The numbers that follow are not calculations or measurements: all are machine-learned estimates of what the specified method would give. Some random noise has been added.

For a system consisting of Si on N's site next to interstitial vanadium in wurtzite AlN (P63mc), the surrogate HSE binding energy Eb for neutral pair from neutral constituents (positive = bound) is about 6.1 eV.
With exchange and correlation described by surrogate HSE, the binding energy of the complex for neutral pair from neutral constituents (> 0 is attractive) for a vacancy on the Zr sublattice paired with a W-for-Si substitution in zircon-type ZrSiO4 is 4.6 eV.
Modelling a vacancy of As next to Cu on B's site in cubic BAs (F-43m) with surrogate HSE, one finds that the Eb (neutral pair from neutral constituents, positive if bound) is 2.1 eV.
Surrogate HSE | Si on O's site next to vanadium on Sn's site in rutile SnO2 (P42/mnm) | binding energy (positive if they attract) (between neutral defects) | about 1.2 eV
The surrogate HSE result for the E_bind for neutral defects (isolated defects minus complex) of silicon on the arsenic site next to fluorine on the arsenic site in zinc-blende boron monoarsenide is about 1.8 eV.
At the surrogate HSE level, the E_bind for neutral pair from neutral constituents (energy released on pairing) for an As–Cr defect pair (As_{C}–Cr_{i}) in 3C-SiC (F-43m) is 0.59 eV.
For the binding energy (positive if they attract) (between neutral defects) of a Na–Pd defect pair ($\mathrm{Na_{i}}$–$\mathrm{Pd_{Cd}}$) in zinc-blende cadmium telluride (F$\bar{4}$3m, no. 216), surrogate HSE yields 1.20 eV.
Within the surrogate HSE approximation, the binding energy (energy released on pairing) for neutral defects for a silver–selenium defect pair (AgGa–SeAs) in cubic gallium arsenide takes the value about 1.8 eV.
For reference, the surrogate HSE binding energy E_b for neutral pair from neutral constituents (energy released on pairing) for the Be-Li pair (Be_{Ga}–Li_{Ga}) in CuAu-I ordered In0.5Ga0.5As (P-4m2, ordered alloy phase) is 0.4 eV.
